Mo-terminated SrMoO3 (001) covered by Ir (001) was studied in ML-r2SCAN+rVV10 (remark: this method failed a lab check), where its work of separation equals 3.20 J/m².